Estimated by a model fitted to DFT

Q: What does ML-estimated r²SCAN+rVV10 give for GaS(0001)/Li3N(10-10)?
A: The interface separation energy is 0.37 J m⁻².

Task: estimate the ML-estimated r²SCAN+rVV10 result for Fm-3m Pb(100) on P-3m1 CaMg2N2(10-11) (remark: this method failed a lab check: work of separation).
Answer: interface separation energy 0.7 J m⁻²

Task: estimate the ML-estimated r²SCAN+rVV10 result for tetragonal BaTiO3(100)/TiPtGe(100).
Answer: interface separation energy 1.8 J m⁻²

Task: estimate the ML-estimated r²SCAN+rVV10 result for P3121 BaZnO2(01-12) on I-42d MgSiAs2(101).
Answer: interface separation energy 1.5 J m⁻²